Surrogate-model predictions

* tetragonal MnGa(001) on a cubic barium zirconate (100) substrate: ML-predicted r2SCAN+rVV10 (remark: this method failed a lab check: work of separation) interface separation energy 1.32 J m⁻²
* hexagonal titanium(0001) on a monoclinic CuAl(001) substrate: ML-predicted r2SCAN+rVV10 interface separation energy 3.78 J m⁻²
* tetragonal iron platinum (001) on a hexagonal niobium digermanide (101̄1) substrate: ML-predicted r2SCAN+rVV10 interface separation energy 3.92 J m⁻²
* cubic platinum(110) on a rhombohedral RbTmO₂(101̄4) substrate: ML-predicted r2SCAN+rVV10 (remark: this method failed a lab check: work of separation) interface separation energy 1.38 J m⁻²
* I4/mmm Pt2Si(100) on Pnnm FeSe2(101): ML-predicted r2SCAN+rVV10 (remark: this method failed a lab check: work of separation) interface separation energy 1.48 J m⁻²
* rhodium(111) on top of Mo-terminated CuAl2-type dimolybdenum boride (001): ML-predicted r2SCAN+rVV10 (remark: this method has passed no lab check, and failed one on pairs that react) work of interfacial separation per unit area 5.76 J m⁻²
* P63/mmc Ti2AlN(0001) on P-3m1 Ba5Ta4O15(0001): ML-predicted r2SCAN+rVV10 (remark: this method failed a lab check: work of separation) interface separation energy 0.59 J m⁻²
* hexagonal carbon(0001) on a trigonal SrMg₂Sb₂(0001) substrate: ML-predicted r2SCAN+rVV10 (remark: this method failed a lab check: work of separation) interface separation energy 0.27 J m⁻²
* cubic MgCu₂(111) on an orthorhombic copper germanium telluride (010) substrate: ML-predicted r2SCAN+rVV10 interface separation energy 1.35 J m⁻²
* tetragonal hafnium dihydride (101) on a tetragonal copper cadmium tin sulfide (001) substrate: ML-predicted r2SCAN+rVV10 (remark: this method failed a lab check: work of separation) interface separation energy 1.29 J m⁻²
* hexagonal magnesium(101̄1) on a tetragonal gold(I) iodide (001) substrate: ML-predicted r2SCAN+rVV10 (remark: this method failed a lab check: work of separation) interface separation energy 0.28 J m⁻²
* Fd-3m Ge(100) on P42/mnm TiO2(100): ML-predicted r2SCAN+rVV10 interface separation energy 0.81 J m⁻²